Surrogate-model predictions (not simulated directly):

ZnS(110) (F-43m) on Ba4As2O(001) (I4/mmm); ML-r2SCAN+rVV10 with HSE06 band edges; E_v(film) - E_v(substrate) -1.75 eV
cubic YCd in Pm-3m, cubic; ML-r2SCAN meta-GGA; plasma energy 4.32 eV
tetragonal SrBr2F8 in I-4, tetragonal; ML-r2SCAN meta-GGA; elastic shear modulus 8.9 GPa
Au3C2SeO5F3 in Pmma; ML-r2SCAN+rVV10; effective mass of holes 1.17 m0
monolayer TiS3 on WSi2(110); ML-r2SCAN+rVV10; unrelaxed interfacial cleavage energy 1.90 J m-2
tetragonal Bi2CdO4 in I4_1/a, tetragonal, neutral Cd vacancy (V_Cd), Cd-rich limit; ML-r2SCAN meta-GGA; E_form 5.01 eV
monoclinic C13H12O6 in P2_1, monoclinic; ML-r2SCAN meta-GGA; effective mass of holes 11.0 m0
(011) orthorhombic CoCrAs2 surface in Pmn2_1, orthorhombic; ML-RPBE; N adsorption energy (RPBE) 0.57 eV
orthorhombic NbV2B4 in Immm, orthorhombic; ML-r2SCAN meta-GGA; average linear thermal expansivity at T = 300 K 5.4 10⁻⁶/K
Ti3Ag on amorphous Al2O3; ML-r2SCAN meta-GGA (remark: a learned potential made the glass); work of separation with slabs frozen at the interface geometry 2.42 J m-2
1L BiOCl supported on Mg(0001); ML-r2SCAN+rVV10; unrelaxed interfacial cleavage energy 0.33 J m-2
orthorhombic CaMg5 in Cmmm, orthorhombic; ML-r2SCAN meta-GGA; elastic shear modulus 18.1 GPa
rhombohedral barium bismuth titanate in R3, rhombohedral; ML-HSE06 hybrid DFT; predicted E_g 3.92 eV
film of Sr(111) on FeSi-type CoSi(110); ML-r2SCAN+rVV10 (remark: this method failed a lab check); ideal work of separation 2.13 J m-2
monoclinic Cu2MnSnSSe3 in Cm, monoclinic; ML-HSE06 hybrid DFT; high-frequency dielectric constant 8.2
(310) tetragonal ordered Ti0.5Zr2.5Si2 surface in P4/m, tetragonal; ML-r2SCAN meta-GGA; electron work function 3.78 eV
orthorhombic Be24SnGe4Te3 in Immm, orthorhombic; ML-r2SCAN meta-GGA; ΔH_f 0.11 eV per atom
(201) tetragonal TlZrAs surface in P4/nmm, tetragonal; ML-r2SCAN meta-GGA; surface energy γ 0.65 J m-2
tetragonal Zr7WMo8O32 in I-42m, tetragonal; ML-r2SCAN+U; ΔH_f -2.79 eV per atom
ScPd6Al8 in R-3; ML-r2SCAN meta-GGA; room-temperature resistivity 11.2 μΩ·cm
rhombohedral Y2Zn2Ga2AgPd3 in R3m, rhombohedral; ML-r2SCAN meta-GGA; ΔH_f -0.63 eV per atom
orthorhombic Cu2MgSnTe4 in Pmn2_1, orthorhombic; an ML model of an optimally tuned hybrid with spin-orbit coupling; predicted E_g 0.90 eV
monoclinic Ag3In2BSe6 in C2, monoclinic; ML-r2SCAN+rVV10; predicted E_g 0.68 eV
monoclinic LuYO2(O2) in Cm, monoclinic, Sr incorporated on the Y sublattice (Sr_Y); an ML model of the study of a defect (r2SCAN, against HSE06's band edges, with one trapped carrier's self-interaction removed) (remark: further charges may be stable); E_form (mid-gap Fermi level, growth conditions favoring the defect) -0.80 eV